Machine-learning estimates for known or invented materials (not calculations):

| crystal | symmetry | system | functional | defect formation energy [eV] |
|---|---|---|---|---|
| orthorhombic SbTi8O7 | Cmmm | Vac_Sb^× center, in the antimony-rich limit | ML-r²SCAN | 1.47 |
| TbMg2ZnPd15Pt | P-6m2 | neutral Pd vacancy, Pd-rich | ML-r²SCAN | 0.69 |
| monoclinic Ga3IrHo2 | Cm | Vac_Ga^× center, in the gallium-rich limit | ML-r²SCAN | 1.73 |
| hexagonal InAuLa | P-62m | Vac_La^× center, in the lanthanum-rich limit | ML-r²SCAN | 3.15 |
| YPd3B2 | P6/mmm | neutral B vacancy, B-rich | ML-r²SCAN | -0.35 |
| tetragonal CuGe3 | P-4m2 | Vac_Cu^× center, in the copper-rich limit | ML-r²SCAN | 0.71 |
| Hf26Nb2Mo4P19N13 | Pmmm | neutral N vacancy, N-rich | ML-r²SCAN | 1.62 |
| Cu2ZnZrS4 | I-42m | neutral S vacancy, S-rich | ML-r²SCAN | 3.68 |
| cubic PtCaP | P213 | Vac_P^× center, in the phosphorus-rich limit | ML-r²SCAN | 3.02 |
| hexagonal Ni4CaSrGe2 | P-6m2 | Vac_Ca^× center, in the calcium-rich limit | ML-r²SCAN | 3.14 |
| monoclinic RbErSeO3Br2 | P21/c | Vac_O^× center, in the oxygen-rich limit | ML-r²SCAN | 3.01 |
| SrCa2LaPd | P4/mmm | neutral Ca vacancy, Ca-rich | ML-r²SCAN | 1.42 |
| tetragonal ZnPt2Ta | P4/mmm | Vac_Pt^× center, in the platinum-rich limit | ML-r²SCAN | 2.59 |
| monoclinic ZnCdAs4 | Cc | Vac_As^× center, in the arsenic-rich limit | ML-r2SCAN+rVV10 | 2.04 |
| monoclinic W2Mg3Cu3Li4O16 | C2 | Vac_O^× center, in the oxygen-rich limit | ML-r²SCAN | 0.27 |
| cubic ReRbN2 | Fd-3m | Vac_N^× center, in the nitrogen-rich limit | ML-r²SCAN | 2.45 |
| tetragonal Zn16Nb12ScY | I4/mcm | Vac_Y^× center, in the yttrium-rich limit | ML-r2SCAN+rVV10 | 3.61 |
| monoclinic Sn3Ru2Pd3 | C2/m | Vac_Sn^× center, in the tin-rich limit | ML-r²SCAN | 1.88 |
| tetragonal In2Ca4Te2Se5 | P4/mbm | Vac_In^× center, in the indium-rich limit | ML-r2SCAN+rVV10 | 3.02 |
| orthorhombic Ce3B2N4 | Immm | Vac_N^× center, in the nitrogen-rich limit | ML-r²SCAN | 3.29 |
| LiZn2BS4 | I-42m | neutral S vacancy, S-rich | ML-r²SCAN | 3.80 |
| monoclinic BaGeO3 | C2/c | Vac_Ge^× center, in the germanium-rich limit | ML-r²SCAN | 8.03 |
| monoclinic Ni3V4 | C2/m | Va_Ni^× center, in the nickel-rich limit | ML-r²SCAN | 2.23 |
| Y2GeTe2N2O13 | P3 | neutral Te vacancy, Te-rich | ML-r2SCAN+rVV10 | 5.35 |